Properties predicted by machine learning for materials that may not exist:

compound; method; remark; n-type Schottky barrier [eV]
PdPb2 on AlN(0001); ML-r2SCAN with HSE06 band edges; this method failed a lab check; 2.3
HfNi2Si2 on InGaP2(110); ML-r2SCAN with HSE06 band edges; this method failed a lab check; 0.8